These calculated values have been blurred a little, so none is exact.

Estimated work of interfacial separation for the fcc Cu(111)/bcc Mo(111) interface (approximate r2SCAN+rVV10): 3.5 J m-2.
For P in place of N at the interface of In0.25Ga0.75N on GaN(0001) (2.85×10¹⁴ per cm²), the shift of the VBO and CBO (In0.25Ga0.75N − GaN) at the approximate r²SCAN level of theory is -0.1 eV.
Going by approximate HSE, the (+2/+1) defect level above the top of the valence band for a N–Sr defect pair (NO–SrLa) in hexagonal lanthanum sesquioxide (No. 164) (remark: the host may rearrange around N_O–Sr_La(+2); the host may rearrange around N_O–Sr_La(+1)) should be about 2.39 eV.
Our approximate PBE0 estimate of the (+1/0) defect level above the top of the valence band for a Nb–Si defect pair (NbHf–SiHf) in m-hafnium(IV) oxide is 4.7 eV.
Q: What is the approximate PBE0 binding energy (Sr_Hf^{-2} + Ta_Hf^{-5} → (Sr_Hf-Ta_Hf)^{-7}, energy cost of separating the pair) for a Sr–Ta defect pair (SrHf–TaHf) in polar orthorhombic hafnium(IV) oxide (No. 29) (remark: Sr_Hf–Ta_Hf(-7) may not be converged; some electrons of Sr_Hf–Ta_Hf(-7) may be the host's own; some electrons of Ta_Hf(-5) may be the host's own; Ta_Hf(-5) may not be converged)? A: about -1.00 eV.
Approximate HSE puts the binding energy (N_i^{+1} + O_i^{0} → (N_i-O_i)^{+1}, energy cost of separating the pair) for a N–O defect pair (N_i–O_i) in c-elemental silicon at 2.05 eV.
[approximate HSE06 + SOC] The segregation energy E_seg from the bulk for the Ga-doped a-Ti0.50Si0.50/Si contact (sample 22, dopant on Si site 1 in plane 3, with 4 Si neighbors) is -0.3 eV.
Approximate r2SCAN+rVV10 with HSE06 band edges band offset VBM(ZnPS3) − VBM(BiOCl) for BiOCl/ZnPS3 bilayer (remark: this method failed a lab check: barrier for holes): about 1.43 eV.
Density functional theory with approximate HSE puts the binding energy (neutral defects, energy cost of separating the pair) for a Mg–Ti defect pair (MgHf–TiHf) in HfZrO4 (hafnium zirconate) (No. 7, alloy in an ordered configuration) (remark: the host may rearrange around Mg_Hf(0)) at about 0.23 eV.
The entry for vacancy-assisted diffusion of substitutional Si on Al sites in fcc aluminium (No. 225) records the approximate r²SCAN E_bind of the vacancy-impurity complex (attractive if > 0) as about 0.0 eV.
According to approximate PBE0, the (+3/+1) defect level above the top of the valence band for a Hf–vacancy defect pair (HfAl–VO) in theta-aluminum(III) oxide (remark: Hf_Al–v_O(+3) has rearranged away from the named sites) equals about 2.91 eV.
For Nb on Zr's site next to a vacancy of Zr in monoclinic ZrO2 (P21/c), approximate HSE gives the (-3/-4) defect level above the top of the valence band as about 4.52 eV.
The band offset CBM(CeO2) − CBM(ZnS) that approximate r2SCAN+rVV10 with HSE06 band edges assigns to a cubic CeO2(111)/hexagonal ZnS(0001)A [4H polytype] junction is -0.85 eV.
Question: For Pd with Mg in solid solution (650 K), what is the intergranular segregation free energy in approximate r²SCAN? Answer: about -0.15 eV.
The entry for the hexagonal CuS(0001)/tetragonal WSi2(001) interface records the approximate r2SCAN+rVV10 work of interfacial separation as about 1.82 J m-2.
At the approximate r²SCAN level, the segregation energy E_seg from the GaAs interior for antimony substituted for arsenic or phosphorus at the interface between In0.5Ga0.5P and the GaAs(001) substrate (sheet concentration of 1.56×10¹⁴ atoms/cm²) is about 0.0 eV.
In the approximate r2SCAN+rVV10 description of the cubic BAs(110)/cubic Lu2Ti2O7(110) interface, the work of interfacial separation is about 1.07 J m-2.
